# Values estimated by a neural network

We ran ML-r²SCAN on RbVO2(TeO4)·3H2O (space group P2_1) and found that its mean electron effective mass is 4.0 electron masses. We ran ML-r2SCAN with HSE06 band edges on the CaAu5/Cd2SeTe(001) interface (remark: this method failed a lab check) and found that its electron barrier is -0.21 eV. When the W(Mg) alloy at 700 K is calculated with ML-r²SCAN, the free energy of segregation to grain boundaries is -0.75 eV. When the PdPb2/β-Ga2O3(-201) interface is calculated with ML-r²SCAN, the interface energy is 1.07 J/m². When BSnSbO6 (space group P4_2nm) (temperature: 300) is calculated with ML-r²SCAN, the mean lattice thermal conductivity with one isotope of each element at 300 K by the Boltzmann equation in r2SCAN is 21.8 W/(m K). When non-crystalline Se0.71Si0.15Sb0.14 is calculated with an ML model of a learned potential, the density is 4.08 g/cm³. When PrAlFeNO3 (space group Cm) is calculated with ML-HSE06, the electronic permittivity is 5.00. When In0.375Ga0.625As0.625P0.375/In0.25Ga0.75As on In0.375Al0.625As(001) is calculated with ML-HSE06 + SOC (remark: this method failed a lab check), the electron barrier from the first layer into the second is -0.14 eV. When the tetragonal ZnP2(001)/half-Heusler NdPdBi(110) interface is calculated with ML-r2SCAN+rVV10 (remark: this method failed a lab check), the work of separation is 1.10 J/m². When non-crystalline Se0.51Ga0.28S0.17Ge0.04 is calculated with ML-r2SCAN+rVV10 (remark: a learned potential made the glass), the density is 4.23 g/cm³. We ran ML-r2SCAN+rVV10 on 1L SnO contacted by AuIn2(111) and found that its unrelaxed work of separation is 0.44 J/m². We ran ML-r2SCAN+rVV10 on 1L SnO contacted by TiSe2 and found that its unrelaxed work of separation is 0.24 J/m². We ran ML-r2SCAN+rVV10 on a neutral missing calcium atom in Ca5Sb3 (space group P6_3/mcm) (Ca-rich) and found that its formation energy is 1.55 eV. We ran ML-r²SCAN on amorphous SiO2/HfO2 with an oxide layer of 75% Ba and 25% La (remark: a learned potential made the glass; this method failed a lab check; the HfO2 is largely crystalline) and found that its threshold shift is -1.213 V. When Ca2HgSe3 (space group P-4m2) is calculated with ML-r2SCAN+rVV10, the bulk modulus is 41.0 GPa. We ran ML-r2SCAN+rVV10 on non-crystalline Zr0.8Mg0.2O1.8 (remark: a learned potential made the glass) and found that its formation energy is -3.56 eV/atom.